Within ML-hybrid DFT (HSE06), K2RbScF6 (space group Fm-3m) is found to have an estimated electronic band gap of 8.66 eV.
Within ML-DFT (r2SCAN), SrNiRh (space group Imma) is found to have an estimated electronic band gap of 0.00 eV.
AlSb/In0.4375Ga0.5625As0.75Sb0.25 on InAs(001) was studied in ML-HSE06 with spin–orbit coupling (remark: this method failed a lab check), where its E<sub>v</sub>(AlSb) - E<sub>v</sub>(In<sub>0.4375</sub>Ga<sub>0.5625</sub>As<sub>0.75</sub>Sb<sub>0.25</sub>) equals -0.11 eV.
Within an ML model of a learned potential, glassy Si<sub>0.81</sub>Al<sub>0.13</sub>Ti<sub>0.06</sub>O<sub>1.36</sub>N<sub>0.384</sub> is found to have a dens. of 2.52 g/cc.